Rough figures, taken from calculations and perturbed at random

formula	space group	system	method	remark	result
WC-type TaN	No. 187	diffusion of interstitial boron	approximate r²SCAN	-	migration barrier (within the (0 0 1) plane) 0.94 eV
zincblende ZnS	No. 216	diffusion of interstitial chlorine, -1 charge state	approximate HSE06	-	migration barrier (in all three dimensions) 0.32 eV
AlN	-	diffusion of interstitial potassium, +1 charge state	approximate r²SCAN	r2SCAN's barrier changed by +0.34 eV from the smaller supercell to the larger, so it may not be converged in the cell's size	migration barrier (within the (0 0 1) plane) 1 eV
HfO2	Pca21	Ag migration by the interstitial mechanism, polar orthorhombic, charge 0, unpaired electrons: 1	approximate r²SCAN	-	migration barrier (along [0 0 1]) 1.05 eV
W	Im-3m	Mo migration by the vacancy mechanism, bcc, on W's site, paired with a vacancy of W	approximate r²SCAN	-	migration barrier (in all three dimensions) 1.76 eV
Si	Fd-3m	N migration by the interstitial mechanism, diamond-cubic, charge +1	approximate r²SCAN	The lowest form's or the saddle's largest moves, in the smaller cell and then in HSE06, add up to over 0.8 Å, so HSE06's value is less sure	migration barrier (along [0 1 1]) 0.9 eV
bixbyite Y2O3	No. 206	diffusion of interstitial palladium, +2 charge state, unpaired electrons: 2	approximate HSE06	If the spin changes on the way, to 0 unpaired electrons, the barrier in r2SCAN could be as low as 1.27 eV; If the spin changes on the way, to 0 unpaired electrons, the barrier in HSE06 could be as low as 1.28 eV	migration barrier (in all three dimensions) 2.02 eV
cuprite Cu2O	No. 224	diffusion of interstitial manganese, +1 charge state, unpaired electrons: 4	approximate r²SCAN	In r2SCAN a form with the displaced host atom further from the guest, or the host further rearranged, lies up to 0.3 eV below the lowest compact form	migration barrier (in all three dimensions) 0.49 eV